Ba3Mg2Cu4 [C2/m] by ML-DFT (r2SCAN) -> G 10.9 GPa
LiUF6·3H2O [C2/c, No. 15] by ML-r2SCAN+U -> G 17.2 GPa
MnZrSc2C [P4/mmm, No. 123] by ML-DFT (r2SCAN) -> G 70 GPa
H2TiCO [P-62m] by ML-r2SCAN+rVV10 -> G 39.6 GPa